# A fitted model's guesses for materials that may not exist

ordered Sr$_{0.5}$Ca$_{0.5}$B$_{2}$O$_{4}$ in No. 44, neutral $\mathrm{V_{Ca}}$ defect, calcium-rich environment by ML-r²SCAN -> E$_{form}$ 11.40 eV
LaCl$_{3}$ in No. 167 by ML-r²SCAN -> shear modulus of elasticity 8.2 GPa